Estimates only: a machine-learned model predicted what each named method would give, and no value below is a calculation or measurement. Some random noise has been added.

Question: For a single C interstitial in the first coordination shell of one Se atom in place of a host O atom in Y2O3, what is the binding energy (drop in energy from two distant neutral defects to one neutral pair) in ML-predicted HSE06? Answer: 0.4 eV.
For B at a site normally held by Zn with a single S vacancy as its nearest neighbour in zinc-blende ZnS, the defect-pair binding energy (all species neutral, positive for attraction) at the ML-predicted HSE06 level of theory is 1.2 eV.
For the pair binding energy (energy of the isolated neutral defects minus that of the neutral pair) for a single Ag interstitial immediately neighbouring an interstitial Mo atom in rutile GeO2, the ML-predicted HSE06 value is 0.6 eV.
Our ML-predicted HSE06 estimate of the pair dissociation energy (energy needed to split the neutral pair into isolated neutral defects) for the Au_Ge substitutional defect and substitutional H on the O site on neighbouring sites in rutile GeO2 is 1.4 eV.
When the Ba-on-Zr substitution adjacent to an interstitial Na atom in Hf0.5Zr0.5O2 in hafnia's polar orthorhombic form, with Hf and Zr in alternate (001) planes (remark: all defects neutral) is treated with ML-predicted HSE06, the pairwise binding energy is 5.15 eV.
Method: ML-predicted HSE06; property: pair binding energy; structure: the first-neighbour pair formed by one Co atom in an interstitial position and Ta at an interstitial site in ZnSe (F-43m) (remark: all defects neutral); value: 2.2 eV.
This section concerns the first-neighbour pair formed by substitutional Co on the Al site and Re on the Al sublattice in θ-Al2O3, whose defect binding energy (pair and separate parts all uncharged, positive means bound) in ML-predicted HSE06 is about 0.77 eV.
ML-predicted HSE06 | the Hf_i defect adjacent to one N atom in place of a host O atom in fluorite CeO2 (remark: all defects neutral) | pairwise binding energy | about 2.2 eV
Going by ML-predicted HSE06, the pairing energy (isolated neutral defects minus neutral pair, positive if bound) for the nearest-neighbour pair of one Ag atom in place of a host Zr atom and the Sc_Zr substitutional defect in ZrSiO4 (I41/amd) should be 0.18 eV.
Next is a complex of N occupying one O site and an extra Mo atom between lattice sites at nearest-neighbour separation in wurtzite ZnO, where ML-predicted HSE06 puts the neutral complex binding energy at about 3.4 eV.
For Sn at a site normally held by Ga and a single Cr interstitial side by side in InGaAs2 (remark: all defects neutral), the defect-defect binding energy at the ML-predicted HSE06 level of theory is 0.31 eV.
Here the defect-defect binding energy for a single Na interstitial next to Cl at an interstitial site in bulk hexagonal BN (remark: all defects neutral) is given by ML-predicted HSE06 as about 4.59 eV.
For the pairing energy (isolated neutral defects minus neutral pair, positive if bound) for an extra N atom between lattice sites and S occupying one C site side by side in 3C-SiC, the ML-predicted HSE06 value is 1.4 eV.
The short answer is that the ML-predicted HSE06 association energy (energy released on pairing, with all species neutral) for Y at a site normally held by Mo immediately neighbouring a single Co interstitial in MoS2 (P63/mmc) is 1.1 eV.
In this work, the neutral-pair binding energy for the nearest-neighbour pair of the F-on-O substitution and substitutional H on the O site in rutile SnO2 at the ML-predicted HSE06 level is about 0.65 eV.
Note on interstitial O with the Cr_Zn substitutional defect as its nearest neighbour in wurtzite ZnO: neutral complex binding energy with ML-predicted HSE06 is 3.1 eV.
The defect-pair binding energy (all species neutral, positive for attraction) for a single O vacancy and interstitial Au in adjacent positions in the β-Ga2O3 lattice, according to ML-predicted HSE06, is about 4.3 eV.
The ML-predicted HSE06 data give the binding energy (energy released when two neutral defects form a neutral pair) for a single Y atom replacing Zn adjacent to the S_Te substitutional defect in zinc-blende ZnTe as about 0.95 eV.
